compound & symmetry & functional & ΔHf [eV atom⁻¹] \\
\hline
CuPt2In2 & Pmmn & ML-r2SCAN & -0.4 \\